ML estimates for possibly hypothetical materials (not calculations).

ML-HSE06 hybrid DFT run on trigonal Sr3Ti2PO8 (space group P-3m1, No. 164) finished: high-frequency dielectric constant ε_∞ = 3.80
ML-r2SCAN+rVV10 with HSE06 band edges run on Ir (001)/BeO (11−20) (wurtzite structure) stack finished: Schottky barrier Φ_n = 5.68 eV
ML-HSE06 hybrid DFT run on orthorhombic Ge2ClF3 (space group P212121, No. 19), (0 1 1) surface, from the bulk band edges finished: VBM depth below vacuum = 7.27 eV
ML-r2SCAN+rVV10 run on amorphous 81.7HfO2-18.3B2O3 (mol%) (remark: a learned potential made the glass) finished: formation energy E_f = -3.40 eV/atom